These calculated values have been blurred a little, so none is exact

1. monoclinic HfO2, Ba occupying one Hf site as a nearest neighbour of substitutional Zr on the Hf site: approximate HSE06 Fermi-level-dependent binding energy at mid-gap 0.16 eV
2. alpha-GaN, nearest-neighbour configuration of O substituting for N and Li on the Ga sublattice: approximate HSE06 +1/0 level, VBM-referenced 0.39 eV